Q: What does ML-r2SCAN give for SrAu2Ga5 [Immm]?
A: The Drude plasma energy (maximum over directions) is 5.82 eV.

Q: What does ML-r2SCAN give for intermetallic Ba8MgIn2 [Immm]?
A: The Drude plasma energy (maximum over directions) is 1.70 eV.

Q: What does ML-r2SCAN give for the magnesium zinc manganese selenide MgZnMn4Se8 [I-4m2]?
A: The Drude plasma energy (maximum over directions) is 1.88 eV.

Q: What does ML-r2SCAN give for intermetallic NbIr3 [Pmmn]?
A: The Drude plasma energy (maximum over directions) is 5.26 eV.

Q: What does ML-r2SCAN give for the strontium zinc germanide Sr2ZnGe7 [P-4m2]?
A: The Drude plasma energy (maximum over directions) is 6.74 eV.

Task: estimate the ML-r2SCAN result for intermetallic YZr3Pt2 [Pmc21].
Answer: Drude plasma energy (maximum over directions) 3.08 eV

Task: estimate the ML-r2SCAN+rVV10 result for La7AsF12 [R-3].
Answer: Drude plasma energy (maximum over directions) 1.10 eV

Q: What does ML-r2SCAN give for intermetallic CoIrAl2 [P4/mmm]?
A: The Drude plasma energy (maximum over directions) is 4.52 eV.

Q: What does ML-r2SCAN give for Er6Hf5Pd4Pt8Au [P4/mmm]?
A: The Drude plasma energy (maximum over directions) is 5.00 eV.

Q: What does ML-r2SCAN give for Hf4AuC2Bi [P-6m2]?
A: The Drude plasma energy (maximum over directions) is 4.66 eV.

Q: What does ML-r2SCAN give for intermetallic YRhCu [P21/c]?
A: The Drude plasma energy (maximum over directions) is 3.25 eV.

Q: What does ML-r2SCAN give for intermetallic La6CuIn2 [P-62m]?
A: The Drude plasma energy (maximum over directions) is 3.05 eV.

Task: estimate the ML-r2SCAN result for ordered Mg0.5Zn1.5Pt [P6/mmm].
Answer: Drude plasma energy (maximum over directions) 7.12 eV

Task: estimate the ML-r2SCAN result for LaSc2Cu4 [I4/mmm].
Answer: Drude plasma energy (maximum over directions) 4.14 eV

Q: What does ML-r2SCAN give for intermetallic TaTi2Nb8 [C2/m]?
A: The Drude plasma energy (maximum over directions) is 5.06 eV.

Q: What does ML-r2SCAN give for the calcium lanthanum platinum arsenide CaLaPt2As2 [P-3m1]?
A: The Drude plasma energy (maximum over directions) is 4.51 eV.